| Compound | Functional | Remark | Effective work function [eV] |
|---|---|---|---|
| Y3Ga on amorphous Al2O3 | ML-r²SCAN | a learned potential made the glass; this method failed a lab check | 3.38 |
| largely disordered Ru$_{3}$Sr on an amorphous HfO$_{2}$ substrate | ML-r²SCAN | a learned potential made the glass; this method failed a lab check | 3.59 |